Estimates for ideal, clean interfaces

compound, functional, remark, work per unit area to separate the interface into two free surfaces [J/m^2]
Cmc21 MoP2(010) on Pm-3m CsHgF3(110), surrogate r²SCAN+rVV10, this method failed a lab check: work of separation, 1.1